Estimates for ideal, clean interfaces

formula & theory & remark & interface separation energy [J/m²] \\
\hline
Nb3Al2C (110) (P4132)/SmRh (110) (Pm-3m) junction & ML-r2SCAN+rVV10 & - & 3.17 \\
V (110) (Im-3m)/Pd4Se (001) (P-421c) junction & ML-r2SCAN+rVV10 & - & 4.81 \\
Rb2PtS2 (011) (Immm)/CaH2 (001) (Pnma) junction & ML-r2SCAN+rVV10 & - & 0.81 \\
P63/mmc NiSb(10-10) on Im-3m Nb(110) & ML-r2SCAN+rVV10 & - & 2.49 \\
TaN (100) (Fm-3m)/Y6WO12 (01-12) (R-3) junction & ML-r2SCAN+rVV10 & this method failed a lab check: work of separation & 1.89 \\
K2SiF6 (111) (Fm-3m)/NaCl (100) (Fm-3m) junction & ML-r2SCAN+rVV10 & - & 0.21 \\
SrTiN2 (001) (P4/nmm)/NaMgAs (001) (P4/nmm) junction & ML-r2SCAN+rVV10 & - & 0.59 \\
I41md TaAs(103) on P-6m2 LiPd(10-11) & ML-r2SCAN+rVV10 & - & 2.02 \\